Estimates, from a fitted model

ML-estimated Vickers hardness H_V [GPa]
La₀.₅₈Gd₀.₄₂: 0.61
Ba1 N1: 2.4
B1 Ir6 Tm2: 7.9
B2 Mn11 Si3: 11
FeGa3As2Se2: 4.0
CePt3C: 5.3
Ti1 V1 Zr1: 3.0
V₀.₉₄Re₀.₀₆: 3.7
Re0.9Os0.1: 7.3
Al2 V1: 4.4
Bi1 H3: 1.1
Ta₀.₀₅Mo₀.₉₅B: 25
C1 Mo2 Pd1: 9
Al2 Ni1: 7.5
Mn₂.₆₆B₂Ru₂.₅Rh₂.₅ [No. 127]: 6.4
Ge1 Nb1 Sc1: 7.2
Cu1 Ga3 P2 S2: 5.4
Ga1 Ru1 Tm1 Zn1 [No. 216]: 4.6
O5 Pr1 Sb2: 4.4
Ge1 O7 Ta2 [No. 12]: 9
Cs2 In1 Sb2: 1.2
Hf0.3Ta0.7B2 [P6/mmm]: 23
Ga₂.₂Co₂₀.₈B₆: 9
B2 Cr2 Mg1: 10